Q: What does ML-r2SCAN+rVV10 give for RbKB2Cl8 (P-3)?
A: The effective hole mass parallel to the ab plane is 7.5 m_0.

Task: estimate the ML-r2SCAN result for KLaO₁₄RbRhTa₄ (P1̄).
Answer: magnetic moment 0.000 μB/atom